Estimated by a model fitted to DFT

NbO(100) grown on TaRuSb(110) | ML-r²SCAN+rVV10 (remark: this method failed a lab check: work of separation) | work of separation: 3.26 J/m²
R3m NiS(11-20) on I4/mmm MoSi2(001) | ML-r²SCAN+rVV10 | work of separation: 2.33 J/m²
P2/c Lu2WO6(001) on P21/m ZrSe3(001) | ML-r²SCAN+rVV10 | work of separation: 0.4 J/m²
Au(100) grown on Fe4N(111) | ML-r²SCAN+rVV10 | work of separation: 3.46 J/m²
BaZnOS(011) grown on KErS2(0001) | ML-r²SCAN+rVV10 | work of separation: 0.83 J/m²
Im-3m Fe(111) on R-3m PdCoO2(01-15) | ML-r²SCAN+rVV10 | work of separation: 3.63 J/m²
Al(111)/diamond-structured C(001) | ML-r²SCAN+rVV10 (remark: this method failed its lab check) | work of separation: 2.85 J/m²
Cmcm ZrTe5(010) on Cmcm Pd3Te2(021) | ML-r²SCAN+rVV10 | work of separation: 0.65 J/m²
NdCd(100) grown on AuI(001) | ML-r²SCAN+rVV10 (remark: this method failed a lab check: work of separation) | work of separation: 1.48 J/m²
LiH(100) grown on ZnF2(110) | ML-r²SCAN+rVV10 | work of separation: 1.04 J/m²
Mo3Ge(100) grown on AlN(10-10) | ML-r²SCAN+rVV10 (remark: this method failed a lab check: work of separation) | work of separation: 2.76 J/m²
ScNi2(111) grown on ScPt3(111) | ML-r²SCAN+rVV10 | work of separation: 4.14 J/m²
Pm-3m Sc3InN(110) on Cmcm Nb2B3(010) | ML-r²SCAN+rVV10 | work of separation: 2.38 J/m²
Ni(100) grown on ScRh3(100) | ML-r²SCAN+rVV10 | work of separation: 4.58 J/m²
Fm-3m YSb(100) on P-3m1 SrMg2As2(0001) | ML-r²SCAN+rVV10 (remark: this method failed a lab check: work of separation) | work of separation: 0.72 J/m²
MgAg(100) grown on W2C(010) | ML-r²SCAN+rVV10 | work of separation: 3.05 J/m²
Zr(0001)/WSi2(001) | ML-r²SCAN+rVV10 (remark: this method has passed no lab check, and failed one on pairs that react) | work of separation: 4.28 J/m²
Sb(0001)/VSi2(0001) | ML-r²SCAN+rVV10 (remark: this method has passed no lab check, and failed one on pairs that react) | work of separation: 1.25 J/m²
PdGe(011) grown on Sb(0001) | ML-r²SCAN+rVV10 | work of separation: 0.77 J/m²
Ge(110) grown on AgCuS(010) | ML-r²SCAN+rVV10 | work of separation: 1.3 J/m²
Fm-3m Al(111) on Pm-3m TiTc(111) | ML-r²SCAN+rVV10 | work of separation: 4.29 J/m²
Fm-3m Co2MnAl(110) on R-3m KNdTe2(10-14) | ML-r²SCAN+rVV10 (remark: this method failed a lab check: work of separation) | work of separation: 1.17 J/m²
NbGa3(101) grown on CdTe(110) | ML-r²SCAN+rVV10 (remark: this method failed a lab check: work of separation) | work of separation: 1.24 J/m²
NiS(10-11) grown on NbGa3(112) | ML-r²SCAN+rVV10 | work of separation: 1.98 J/m²